Machine-learning estimates for possibly hypothetical materials (not calculations)

With ML-r²SCAN+U, we obtain for triclinic AgCdCrF₆ in P1, #1 (remark: without LO-TO splitting) an ω_max(Γ) of 558 cm⁻¹. Calculations on orthorhombic AgSSrTe₂Y in Cmcm, #63 with ML-DFT-HSE06 yield an estimated energy gap of 1.51 eV. Calculations on triclinic BiCu₂In₂LiP₂Se₁₀ in P1̄, #2 with ML-r²SCAN+rVV10 yield an electron band mass of 0.55 m_0. Calculations on an orthorhombic O₁₄PbPtW₃Zn₃(010) slab in Cmcm, #63 (from the bulk band edges) with ML-r²SCAN+U yield an ionization energy of 5.48 eV. Calculations on cubic YP(100) on rhombohedral Sb₂Te₃(0001) with ML-r²SCAN+rVV10 (remark: this method failed a lab check) yield a separation work of 0.45 J m-2. Calculations on the IrTe₂/single-layer WS₂ contact with ML-r²SCAN+rVV10 with HSE06 band edges (remark: this method failed a lab check) yield a Schottky barrier height for electrons of 1.10 eV. Calculations on amorphous HfO₂ covered by crystalline W₃ZrN₄ with ML-DFT-r2SCAN (remark: a learned potential made the glass; this method failed a lab check) yield a Φm,eff of 4.43 eV. Calculations on monoclinic CLi₃MgO₇P in P2₁/m, #11 with ML-DFT-r2SCAN (remark: without LO-TO splitting) yield an ω_max(Γ) of 1596 cm⁻¹.